# Machine-learning estimates for known or invented materials (not calculations)

ML-r2SCAN+U+rVV10 gives CeMnInCl6 [#102] a mean electron mass of 37 electron masses.
ML-r²SCAN gives phosphorus trioxide (P4O6) [#227] a mean electron mass of 1.95 electron masses.
ML-r2SCAN+rVV10 predicts that C7H3CdNO4 [#14] has a mean electron mass of 8.3 electron masses.
ML-r2SCAN+rVV10 predicts that Y2SnH24C4N2F18 [#139] has a mean electron mass of 1.35 electron masses.
ML-r²SCAN gives MgLaIn3S7 [P21] a mean electron mass of 0.39 electron masses.
ML-r2SCAN+U gives NiMnFeO4 [#91] a mean electron mass of 1.82 electron masses.
ML-r2SCAN+rVV10 gives C8H7F3N2O3 [#2] a mean electron mass of 6.5 electron masses.
ML-r2SCAN+rVV10 predicts that Fr2Se2 [#71] has a mean electron mass of 0.47 electron masses.
ML-HSE06 with spin-orbit coupling where it matters, over all directions predicts that C2H5LiO2 [#61] has a mean electron mass of 2.10 electron masses.
ML-r²SCAN gives Cs2PaNpO6 [#47] a mean electron mass of 10.0 electron masses.
ML-r²SCAN gives terbium calcium oxyborate (Ca4TbO(BO3)3) [#8] a mean electron mass of 0.64 electron masses.
ML-r²SCAN gives Li6MgTe4 [#137] a mean electron mass of 0.42 electron masses.
ML-r²SCAN gives AuAlS4 [#10] a mean electron mass of 0.49 electron masses.
ML-r²SCAN predicts that KMoAsS [#160] has a mean electron mass of 0.65 electron masses.
ML-r2SCAN+rVV10, without spin-orbit coupling, over all directions predicts that SmZnAsO [P4/nmm] has a mean electron mass of 0.37 electron masses.
ML-r2SCAN+rVV10 gives C8H18Br2N6O4Pt [#4] a mean electron mass of 9.4 electron masses.
ML-r2SCAN+U predicts that SiNi3Sb6O15 [#12] has a mean electron mass of 1.59 electron masses.
ML-r²SCAN gives calcium stannate (CaSnO3) [#20] a mean electron mass of 0.38 electron masses.
ML-r2SCAN+rVV10 predicts that Na2Ag2TiTe4 [#21] has a mean electron mass of 1.42 electron masses.
ML-r2SCAN+rVV10 predicts that CsRbPb2 [#142] has a mean electron mass of 0.42 electron masses.
ML-r²SCAN gives KNaReH9 [#62] a mean electron mass of 2.9 electron masses.
ML-r²SCAN gives K2Pb(NO3)2 [#166] a mean electron mass of 2.24 electron masses.
ML-r²SCAN gives Na2BaZr2Si4O14 [Ima2] a mean electron mass of 1.51 electron masses.
ML-r2SCAN+rVV10 predicts that C10H4I2O3 [#2] has a mean electron mass of 4.4 electron masses.
ML-r2SCAN+rVV10 predicts that Y3Te3Pb2I4Cl3 [C2/m] has a mean electron mass of 0.57 electron masses.
ML-r2SCAN+rVV10 predicts that Cs3Sc3TiSe8 [R-3m] has a mean electron mass of 1.41 electron masses.
ML-r2SCAN+rVV10 predicts that C8H8F2O [#2] has a mean electron mass of 5.5 electron masses.
ML-r²SCAN gives Cs2ZrGe2O7 [#15] a mean electron mass of 0.51 electron masses.
ML-r²SCAN predicts that U2P15H9S4O45 [#2] has a mean electron mass of 24.9 electron masses.
ML-r2SCAN+rVV10 predicts that SrBeHg2TeI6 [#141] has a mean electron mass of 0.43 electron masses.
ML-r2SCAN+rVV10 gives C8H10N2O7S [#160] a mean electron mass of 6.6 electron masses.
ML-r2SCAN+rVV10 gives Cs2CdNiCl6 [#148] a mean electron mass of 3.6 electron masses.